| Crystal | Symmetry | Theory | Electron band mass [m_e] |
|---|---|---|---|
| MnCr3(PO4)4 | Pm | ML-r2SCAN+U | 4.1 |
| monoclinic Mg₆Ti₂NbGaO₁₄ | P2₁ | ML-r2SCAN | 4.0 |
| monoclinic NpI₂Cl | C2/m | ML-r2SCAN+rVV10 | 8.7 |
| BaCuTeF | P4/nmm | ML-r2SCAN | 0.45 |